Estimated by a model fitted to DFT

When P4/mmm MnPd(001) on Pm-3m LaMg(100) is calculated with ML-predicted r2SCAN+rVV10, the ideal work of separation (W<sub>sep</sub>) is 2.85 J m-2.

We ran ML-predicted r2SCAN+rVV10 on a film of cubic TiRu (100) on cubic Nb (110) and found that its ideal work of separation (W<sub>sep</sub>) is 4.88 J m-2.